| Formula | Space group | System | Theory | Remark | Result |
|---|---|---|---|---|---|
| Ge8Si14Te78 glass | - | - | ML-r²SCAN+D3 | a learned potential made the glass | estimated gap without tail states 1.05 eV |
| BaSi6 on β-Ga2O3(001) | - | - | ML-r²SCAN with HSE06 band edges | this method failed a lab check | electron barrier height -0.21 eV |
| CsNa3WO5 | C2/m | T = 300 K | ML-r²SCAN | - | isotopically pure lattice thermal conductivity 1.61 W/m-K |
| In in the Al matrix (T = 800 K) | - | - | ML-r²SCAN | - | Gibbs energy of GB segregation -0.50 eV |
| Mo3O8F2 | P1 | F monovacancy, at the defect's most favorable μ limit | ML-r²SCAN with HSE06 band edges | further charges may be stable | defect formation enthalpy with the Fermi energy at midgap -0.39 eV |
| hexagonal zinc(0001) deposited on trigonal BaMg2P2(0001) | - | - | ML-r²SCAN+rVV10 with HSE06 band edges | this method failed a lab check | electron barrier height 0.48 eV |
| hexagonal Ti2AlN(10-10) deposited on cubic gallium nitride (110) | - | - | ML-r²SCAN+rVV10 with HSE06 band edges | this method failed a lab check | electron barrier height 0.61 eV |
| Ta2Sn2Ga | P4/mbm | (210) surface | ML-r²SCAN | - | E_surf 0.94 J m-2 |
| KY2PaO6 | Ibam | - | ML-r²SCAN+rVV10 | - | estimated VBM–CBM gap 3.54 eV |
| CaMnTe2 | P-3m1 | - | ML-r²SCAN+rVV10 | - | bulk modulus K 47.3 GPa |
| Si35Sb13Se18S34 glass | - | - | ML-r²SCAN+rVV10 | a learned potential made the glass | elastic modulus 21.0 GPa |
| largely disordered CaMo on amorphous ZrO2 | - | - | ML-r²SCAN | a learned potential made the glass; this method failed a lab check | effective work function 3.53 eV |
| BeGaInTeS3 | P1 | T = 300 K | ML-r²SCAN+rVV10 | - | isotopically pure lattice thermal conductivity 7.7 W/m-K |
| Sn2Bi | P4/nmm | - | ML-HSE06 | - | estimated VBM–CBM gap 0.00 eV |
| Sr2In2O5 | Ima2 | F on O's site, in the growth that favours it most | ML-r²SCAN with HSE06 band edges | further charges may be stable | defect formation enthalpy with the Fermi energy at midgap -0.16 eV |
| NiGeS3 | C2/m | Al on Ge's site | an ML model of the study of a defect (r²SCAN+rVV10, against HSE06's band edges) | further charges may be stable | defect formation enthalpy at mid-gap EF under the growth conditions most favourable to the defect 0.48 eV |
| CdS0.875Te0.125/ZnTe on GaAs(001) | - | - | ML-HSE06 + SOC | this method failed a lab check | VBO (CdS0.875Te0.125 − ZnTe) -1.14 eV |
| cubic zirconium nitride (100) deposited on tetragonal barium triselenide (100) | - | - | ML-r²SCAN+rVV10 with HSE06 band edges | this method failed a lab check | electron barrier height 0.78 eV |
| R-3m RbLaS2(10-14) on Pn-3m Cu2O(111) | - | - | ML-r²SCAN+rVV10 with HSE06 band edges | - | VBO (RbLaS2 − Cu2O) -1.09 eV |
| ZrNb6Zn2Co3O17 | P-1 | - | ML-r²SCAN+U | - | mh* 4.6 m₀ |
| Lu3Si5 on 6H-SiC(0001) | - | - | ML-r²SCAN with HSE06 band edges | this method failed a lab check | electron barrier height 0.98 eV |
| MnRhPdSn(001) | I-4m2 | - | ML-r²SCAN | - | E_surf 1.59 J m-2 |
| InAlP (In fraction 0.5625)/GaAsP (P fraction 0.0625) heterostructure, coherently strained to (001)-oriented InAs | - | - | ML-HSE06 + SOC | this method failed a lab check | CBO (GaAs0.9375P0.0625 − In0.5625Al0.4375P) -0.56 eV |
| SrGa(HAsS4)(AsS4)·2H2O(10-2) | P21 | - | ML-r²SCAN+rVV10 | - | VBM depth below vacuum 5.92 eV |